# Output of a DFT surrogate for known or invented materials (not first-principles results)

RbCuF5 (P4/mmm) | ML-r2SCAN | mean electron mass 0.72 m_e
CCoF2O3Ra (P63) | ML-r²SCAN+U | mean electron mass 20.0 m_e
C2Br2F4 (P21/c) | ML-r²SCAN+rVV10 | mean electron mass 4.3 m_e
AmO4Sb (P21/c) | ML-r2SCAN | mean electron mass 6.2 m_e
Fr2ZnGe (Cmcm) | ML-r2SCAN | mean electron mass 0.39 m_e
In4TeMo6Se11 (R3) | ML-r²SCAN+rVV10 | mean electron mass 1.50 m_e
Cl16I8Na8PdZr3 (R-3) | ML-r²SCAN+rVV10 | mean electron mass 5.2 m_e
Bi2MnS4 (R-3m) | ML-HSE06 | mean electron mass 0.37 m_e
ScLi(AsO4)2 (I-4m2) | ML-r2SCAN | mean electron mass 1.43 m_e
Bi10O17Sr2 (C2/m) | ML-r²SCAN+rVV10 | mean electron mass 0.89 m_e
BaCo2F8Mg (P-1) | ML-r²SCAN+U | mean electron mass 8.3 m_e
AsMg3Sb (P21/c) | ML-r²SCAN+rVV10 | mean electron mass 0.35 m_e
C6H5O4N3 (P21/c) | ML-r²SCAN+rVV10 | mean electron mass 5.0 m_e
F3GaRb (P4/nmm) | ML-r2SCAN | mean electron mass 0.75 m_e
Cl4F2MnRb2 (I4/mmm) | ML-r²SCAN+U+rVV10 | mean electron mass 3.3 m_e
CH2ClF (P21) | ML-r²SCAN+rVV10 | mean electron mass 2.50 m_e